Surrogate-model predictions

In₀.₆₂₅Al₀.₃₇₅As₀.₇₅Sb₀.₂₅/Hg₀.₃₁₂₅Zn₀.₆₈₇₅S₀.₀₆₂₅Te₀.₉₃₇₅ heterostructure, coherently strained to (110)-oriented InP
functional: ML-HSE06 + SOC
remark: this method failed a lab check
valence band offset of In₀.₆₂₅Al₀.₃₇₅As₀.₇₅Sb₀.₂₅ with respect to Hg₀.₃₁₂₅Zn₀.₆₈₇₅S₀.₀₆₂₅Te₀.₉₃₇₅: -0.09 eV

In0.8125Ga0.1875As0.5625P0.4375/In0.625Ga0.375As0.5P0.5 on GaAs0.1875P0.8125(001)
functional: ML-HSE06 + SOC
remark: this method failed a lab check
valence band offset of In₀.₈₁₂₅Ga₀.₁₈₇₅As₀.₅₆₂₅P₀.₄₃₇₅ with respect to In₀.₆₂₅Ga₀.₃₇₅As₀.₅P₀.₅: 0.10 eV

Zn₀.₁₈₇₅Cd₀.₈₁₂₅Se/In₀.₅Ga₀.₅P₀.₅Sb₀.₅ heterostructure, coherently strained to (110)-oriented GaAs
functional: ML-HSE06 + SOC
remark: this method failed a lab check
valence band offset of Zn₀.₁₈₇₅Cd₀.₈₁₂₅Se with respect to In₀.₅Ga₀.₅P₀.₅Sb₀.₅: -1.17 eV

AlAs₀.₀₆₂₅Sb₀.₉₃₇₅/In₀.₂₅Ga₀.₇₅As₀.₅Sb₀.₅ heterostructure, coherently strained to (001)-oriented Al₀.₆₈₇₅Ga₀.₃₁₂₅Sb
functional: ML-HSE06 + SOC
remark: this method failed a lab check
valence band offset of AlAs₀.₀₆₂₅Sb₀.₉₃₇₅ with respect to In₀.₂₅Ga₀.₇₅As₀.₅Sb₀.₅: -0.34 eV

GaSb/Al₀.₂₅Ga₀.₇₅As₀.₂₅Sb₀.₇₅ heterostructure, coherently strained to (001)-oriented AlSb
functional: ML-HSE06 + SOC
remark: this method failed a lab check
valence band offset of GaSb with respect to Al₀.₂₅Ga₀.₇₅As₀.₂₅Sb₀.₇₅: 0.13 eV

InP/AlP₀.₆₂₅Sb₀.₃₇₅ heterostructure, coherently strained to (001)-oriented In₀.₃₁₂₅Al₀.₆₈₇₅As
functional: ML-HSE06 + SOC
remark: this method failed a lab check
valence band offset of InP with respect to AlP₀.₆₂₅Sb₀.₃₇₅: -0.30 eV

AlAs0.6875Sb0.3125/In0.3125Al0.6875As on InP(110)
functional: ML-HSE06 + SOC
remark: this method failed a lab check
valence band offset of AlAs₀.₆₈₇₅Sb₀.₃₁₂₅ with respect to In₀.₃₁₂₅Al₀.₆₈₇₅As: 0.19 eV

In₀.₃₁₂₅Ga₀.₆₈₇₅N/Al₀.₈₁₂₅Ga₀.₁₈₇₅N heterostructure, coherently strained to (0001)-oriented AlN
functional: ML-HSE06 + SOC
remark: this method failed a lab check
valence band offset of In₀.₃₁₂₅Ga₀.₆₈₇₅N with respect to Al₀.₈₁₂₅Ga₀.₁₈₇₅N: 1.16 eV

Al₀.₃₇₅Ga₀.₆₂₅As/GaAs heterostructure, coherently strained to (001)-oriented GaP
functional: ML-HSE06 + SOC
remark: this method failed a lab check
valence band offset of Al₀.₃₇₅Ga₀.₆₂₅As with respect to GaAs: -0.22 eV

In₀.₂₅Al₀.₄₃₇₅Ga₀.₃₁₂₅N/Al₀.₈₇₅Ga₀.₁₂₅N heterostructure, coherently strained to (0001)-oriented GaN
functional: ML-HSE06 + SOC
remark: this method failed a lab check
valence band offset of In₀.₂₅Al₀.₄₃₇₅Ga₀.₃₁₂₅N with respect to Al₀.₈₇₅Ga₀.₁₂₅N: 0.48 eV

In0.3125Al0.6875As0.375P0.625/Ge on GaAs0.125P0.875(001)
functional: ML-HSE06 + SOC
remark: this method failed a lab check
valence band offset of In₀.₃₁₂₅Al₀.₆₈₇₅As₀.₃₇₅P₀.₆₂₅ with respect to Ge: -1.27 eV

GaAs₀.₅Sb₀.₅/InAs heterostructure, coherently strained to (001)-oriented InAs
functional: ML-HSE06 + SOC
remark: this method failed a lab check
valence band offset of GaAs₀.₅Sb₀.₅ with respect to InAs: 0.45 eV